Surrogate-model predictions

3C-SiC, migration of the chromium interstitial, doubly positive | ML-predicted DFT (r2SCAN) | migration barrier: 3.3 eV
diamond-cubic C, vacancy-assisted diffusion of substitutional cadmium on carbon sites, singly positive | ML-DFT (r2SCAN) | migration barrier: 8.75 eV
zinc blende GaAs, migration of the palladium interstitial, singly positive | estimated DFT (r2SCAN) | migration barrier: 0.25 eV
YOF (space group R-3m), Cr migration by the interstitial mechanism, rhombohedral, charge +3 | ML-predicted DFT (r2SCAN) | migration barrier: 2.16 eV
Y2O3 (space group Ia-3), Cl migration by the vacancy mechanism, bixbyite, on O's site, paired with a vacancy of O, charge -1 | ML-DFT (r2SCAN) | migration barrier: 2.92 eV